These calculated values have been blurred a little, so none is exact

approximate HSE06 gives a titanium substitutional on silicon neighboring a beryllium substitutional on silicon in 4H-SiC [P6_3mc] a (0/-1) thermodynamic transition level above the valence band edge of 0.71 eV. approximate HSE06 gives an oxygen divacancy in rutile SnO2 [P4_2/mnm] (remark: v_O–v_O(+4) may not be converged) a (+4/+2) thermodynamic transition level above the valence band edge of 0.89 eV. approximate HSE06 predicts that a silicon substitutional on hafnium neighboring a niobium substitutional on hafnium in monoclinic HfO2 [P2_1/c] has a (0/-1) thermodynamic transition level above the valence band edge of 4.01 eV. approximate HSE06 gives a vacancy on the nitrogen sublattice neighboring a carbon substitutional on nitrogen in zinc-blende BN (remark: C_N–v_N can rearrange into a lower defect) a (0/-1) thermodynamic transition level above the valence band edge of 5.5 eV.